orthorhombic Y3Cr2FeCl2O8 (space group Fmm2) (T/K = 300) was studied in ML-r2SCAN+U, where its four phonon percent of heat carrying phonons scattering equals 11.5.

tetragonal HoNaCr2O8 (space group I-4m2) (T/K = 300) was studied in ML-r2SCAN meta-GGA, where its four phonon percent of heat carrying phonons scattering equals 19.7.

Within ML-r2SCAN meta-GGA, YNaCr2O8 (space group I-4) (at 300 K) is found to have a four phonon percent of heat carrying phonons scattering of 11.9.

Within ML-r2SCAN+rVV10, tetragonal LaAgTe2 (space group P-421m) (T/K = 300) is found to have a four phonon percent of heat carrying phonons scattering of 14.6.